Estimates from a network trained on simulations (not calculations).

At the ML-r2SCAN+rVV10 level, the (101) surface of NaRu$_4$GaAl$_2$Ge in P4/nmm, #129 shows a γ$_{surf}$ of 1.77 J m⁻².